crystal, symmetry, theory, plasma frequency [eV]
BeIn12Sn3Bi10, "C2/c, No. 15", ML-r²SCAN+rVV10, 3.4